{"formula": "amorphous Ti51Lu26Al15Ni8 oxide", "xc": "ML-r²SCAN+rVV10", "remark": "a learned potential made the glass", "formation energy [eV/atom]": -3.4}
{"formula": "W₈₀Nb₃B₁₇ metallic glass", "xc": "ML-DFT-r2SCAN", "remark": "a learned potential made the glass", "formation energy [eV/atom]": 0.2}